| Formula | Symmetry | Functional | CBM effective mass [m_e] |
|---|---|---|---|
| AgGaTeS | Amm2, no. 38 | ML-r²SCAN+rVV10 | 0.148 |
| Ge$_2$OF$_5$ | C2/m, no. 12 | ML-HSE06 with spin-orbit coupling where it matters | 0.65 |
| Be$_5$PtTe$_6$ (beryllium platinum telluride) | P$\bar{4}$m2, no. 115 | ML-r²SCAN | 0.54 |
| ordered Ba$_5$Te$_{0.5}$S$_{0.5}$As$_3$ | C2/m, no. 12 | ML-r²SCAN+rVV10 | 0.90 |
| HoCrTeO$_6$ | P$\bar{3}$1c, no. 163 | ML-r²SCAN+U | 1.00 |
| Ga$_3$Sn$_5$F$_{19}$ (gallium tin fluoride) | I4cm, no. 108 | ML-r²SCAN | 1.53 |
| Rb$_4$CuAuP$_2$ (rubidium copper gold phosphide) | C2/m, no. 12 | ML-r²SCAN+rVV10 | 0.40 |
| Hg2Ge2AsP3 | C2 | ML-HSE06 with spin-orbit coupling where it matters, over all directions | 0.050 |